Estimated by a model fitted to DFT

## trigonal CaMg2As2(10-11) with a cubic lanthanum monosulfide (100) overlayer
estimated r2SCAN+rVV10 results
remark: this method failed a lab check: work of separation
W_sep: 1.04 J/m2

## orthorhombic dicalcium aluminate (010) with a hexagonal osmium(0001) overlayer
estimated r2SCAN+rVV10 results
remark: this method failed a lab check: work of separation
W_sep: 1.59 J/m2

## Pm-3m Cu3Au(100) on P63/mmc Ta4AlC3(0001)
estimated r2SCAN+rVV10 results
W_sep: 4.48 J/m2

## Fm-3m Co2MnSi(110) on P-3m1 MgAl2C2(10-11)
estimated r2SCAN+rVV10 results
remark: this method failed a lab check: work of separation
W_sep: 1.83 J/m2

## Fm-3m Au(100) on C2/m Ni3Sn4(001)
estimated r2SCAN+rVV10 results
W_sep: 2.3 J/m2

## P63/mmc Zr3Al3C5(0001) on Pm-3m TbHg(111)
estimated r2SCAN+rVV10 results
W_sep: 2.28 J/m2

## orthorhombic LaOS(110) with a hexagonal hafnium(10-11) overlayer
estimated r2SCAN+rVV10 results
remark: this method failed a lab check: work of separation
W_sep: 2.6 J/m2

## tetragonal copper dialuminide (110) with a cubic NbRh3(111) overlayer
estimated r2SCAN+rVV10 results
W_sep: 4.69 J/m2

## cubic calcium(111) with a tetragonal chromium dioxide (100) overlayer
estimated r2SCAN+rVV10 results
W_sep: 3.67 J/m2

## rhombohedral bismuth ferrite (11-20) with an orthorhombic CaAg(001) overlayer
estimated r2SCAN+rVV10 results
remark: this method failed a lab check: work of separation
W_sep: 2.28 J/m2

## orthorhombic scandium aluminate (001) with an orthorhombic zirconia(110) overlayer
estimated r2SCAN+rVV10 results
W_sep: 2.33 J/m2

## cubic SrMg(110) with a cubic cobalt disilicide (110) overlayer
estimated r2SCAN+rVV10 results
W_sep: 2.46 J/m2

## P63/mmc MnAs(10-10) on P21/m ZrTe3(001)
estimated r2SCAN+rVV10 results
W_sep: 0.46 J/m2

## P6/mmm MgB2(10-11) on Fm-3m Al(110)
estimated r2SCAN+rVV10 results
W_sep: 1.85 J/m2

## cubic SrN2O6(110) with a cubic YIr2(110) overlayer
estimated r2SCAN+rVV10 results
remark: this method failed a lab check: work of separation
W_sep: 1.72 J/m2

## orthorhombic Ca3AsN(100) with a cubic cadmium telluride (110) overlayer
estimated r2SCAN+rVV10 results
W_sep: 1.18 J/m2

## film of titanium aluminide (101) on tungsten dioxide (100) (tugarinovite structure)
estimated r2SCAN+rVV10 results
remark: this method has passed no lab check, and failed one on pairs that react
W_sep: 2.48 J/m2

## tetragonal scandium vanadate (101) with a tetragonal Nb3Si2(100) overlayer
estimated r2SCAN+rVV10 results
remark: this method failed a lab check: work of separation
W_sep: 1.85 J/m2

## Im-3m Li(100) on P4/mbm Ta3B2(111)
estimated r2SCAN+rVV10 results
W_sep: 2.42 J/m2

## Fm-3m Ba2MgWO6(111) on P42/m La2Pd2O5(110)
estimated r2SCAN+rVV10 results
W_sep: 2.08 J/m2

## Fm-3m LaS(100) on P63/mmc MoTe2(0001)
estimated r2SCAN+rVV10 results
remark: this method failed a lab check: work of separation
W_sep: 0.8 J/m2

## hexagonal SrPd5(11-21) with an orthorhombic palladium monogermanide (111) overlayer
estimated r2SCAN+rVV10 results
W_sep: 3.07 J/m2

## orthorhombic platinum tetrafluoride (010) with a hexagonal lanthanum bromide (11-20) overlayer
estimated r2SCAN+rVV10 results
W_sep: 0.66 J/m2

## monoclinic tricalcium tungstate (001) with a tetragonal barium tungstate (001) overlayer
estimated r2SCAN+rVV10 results
W_sep: 1.36 J/m2

## Ag(001) on ZrC(001) (rock salt structure)
estimated r2SCAN+rVV10 results
remark: this method has passed no lab check, and failed one on pairs that react
W_sep: 1.53 J/m2

## cubic tantalum carbide (100) with an orthorhombic Cr3C(001) overlayer
estimated r2SCAN+rVV10 results
W_sep: 4.22 J/m2

## hexagonal NdGa2(10-11) with a hexagonal molybdenum phosphide (0001) overlayer
estimated r2SCAN+rVV10 results
W_sep: 3.55 J/m2

## monoclinic molybdenum dioxide (100) with a tantalum nitride (10-11) [P-6m2] overlayer
estimated r2SCAN+rVV10 results
W_sep: 3.36 J/m2

## film of lanthanum(111) on diniobium carbide (01−12) (anti-CdI2 structure)
estimated r2SCAN+rVV10 results
remark: this method has passed no lab check, and failed one on pairs that react
W_sep: 2.75 J/m2

## trigonal BaMg2Sb2(0001) with a hexagonal Zr5Si3(0001) overlayer
estimated r2SCAN+rVV10 results
remark: this method failed a lab check: work of separation
W_sep: 2.4 J/m2

## cubic niobium(111) with a cubic LaPt2(111) overlayer
estimated r2SCAN+rVV10 results
W_sep: 3.02 J/m2

## cubic xenon(110) with a cubic LaNi2(110) overlayer
estimated r2SCAN+rVV10 results
remark: this method failed a lab check: work of separation
W_sep: 0.23 J/m2